Hf3S4 (R3m, No. 160), (11-20) slab
functional: ML-r2SCAN
surface energy γ: 1.20 J m-2